Output of a DFT surrogate for real and hypothetical materials.

Within ML-r2SCAN+rVV10 and r2SCAN, rhombohedral Se8SiV4 (space group R3m) is found to have an electron polaron effective mass of 0.69 m₀.
Within ML-r2SCAN+rVV10 and r2SCAN, monoclinic S6Si2Sn (space group C2/m) is found to have an electron polaron effective mass of 0.76 m₀.
Within ML-r²SCAN, rhombohedral CsKO4RbRe (space group R3m) is found to have an electron polaron effective mass of 8.1 m₀.
Within ML-r²SCAN, AgGaTeS (space group Cc) is found to have an electron polaron effective mass of 0.125 m₀.
Within ML-r2SCAN+rVV10 and r2SCAN, monoclinic Be2S2SiTe2 (space group P21/m) is found to have an electron polaron effective mass of 0.52 m₀.
Within ML-r²SCAN, orthorhombic CaNd2O4 (space group Pbcm) is found to have an electron polaron effective mass of 1.60 m₀.
trigonal AlBaHSi (space group P3m1) was studied in ML-r²SCAN, where its electron polaron effective mass equals 0.41 m₀.
cubic Hf2Lu2O7 (space group Fd-3m) was studied in ML-r²SCAN, where its electron polaron effective mass equals 0.96 m₀.
tetragonal GaO4Ru (space group P-421m) was studied in ML-r²SCAN, where its electron polaron effective mass equals 2.07 m₀.
RbZnF3 (space group Pm-3m) was studied in ML-r²SCAN, where its electron polaron effective mass equals 0.92 m₀.
trigonal LaO6SbSi (space group P312) was studied in ML-r²SCAN, where its electron polaron effective mass equals 0.98 m₀.
K3Ca2CdF9 (space group Pm-3m) was studied in ML-r²SCAN, where its electron polaron effective mass equals 2.48 m₀.
Within ML-r2SCAN+rVV10 and r2SCAN, monoclinic GaS4SbSn (space group P21) is found to have an electron polaron effective mass of 0.74 m₀.
Within ML-r²SCAN, Mg2TeS (space group P-4m2) is found to have an electron polaron effective mass of 0.291 m₀.
Within ML-r²SCAN, orthorhombic GeO6SSr (space group Amm2) is found to have an electron polaron effective mass of 1.02 m₀.
orthorhombic AlCa14CuO16 (space group Pmmm) was studied in ML-r²SCAN, where its electron polaron effective mass equals 0.93 m₀.
tetragonal CaCu2H2 (space group I41/amd) was studied in ML-r²SCAN, where its electron polaron effective mass equals 0.57 m₀.
Hf2O(PO4)2 (space group C2/m) was studied in ML-r²SCAN, where its electron polaron effective mass equals 5.5 m₀.
Within ML-r2SCAN+rVV10 and r2SCAN, BeZn3Cr8Te12S4 (space group Fd-3m) is found to have an electron polaron effective mass of 0.353 m₀.
tetragonal MoO5Sn (space group I-4m2) was studied in ML-r²SCAN, where its electron polaron effective mass equals 2.38 m₀.
orthorhombic Ba2LaO5Sm (space group Cmc21) was studied in ML-r²SCAN, where its electron polaron effective mass equals 1.21 m₀.
Within ML-r2SCAN+rVV10 and r2SCAN, BaAs (space group P-62m) is found to have an electron polaron effective mass of 0.322 m₀.
cubic In4S4Si (space group Pa-3) was studied in ML-r²SCAN, where its electron polaron effective mass equals 0.194 m₀.
Within ML-r2SCAN+rVV10 and r2SCAN, Ge2OTe (space group R3m) is found to have an electron polaron effective mass of 0.381 m₀.
triclinic Ge2Se10Te8W6Zr (space group P1) was studied in ML-r2SCAN+rVV10 and r2SCAN, where its electron polaron effective mass equals 0.59 m₀.
Within ML-r²SCAN, Li2CdSiSe2S2 (space group C2) is found to have an electron polaron effective mass of 0.348 m₀.
orthorhombic B2O5Sr2 (space group P212121) was studied in ML-r²SCAN, where its electron polaron effective mass equals 0.98 m₀.
Within ML-r²SCAN, orthorhombic Cd6S4Se4Sn (space group Pbcn) is found to have an electron polaron effective mass of 0.160 m₀.
Within ML-r²SCAN, tetragonal O13Sr4Tc3Y2 (space group I41) is found to have an electron polaron effective mass of 3.16 m₀.
triclinic Cd4CsS4Te4TlY2 (space group P-1) was studied in ML-r²SCAN, where its electron polaron effective mass equals 0.98 m₀.
monoclinic La4N2O3 (space group C2/m) was studied in ML-r2SCAN+rVV10 and r2SCAN, where its electron polaron effective mass equals 1.52 m₀.
Within ML-r²SCAN, triclinic Ba7Mg4O26Sb6 (space group P-1) is found to have an electron polaron effective mass of 0.57 m₀.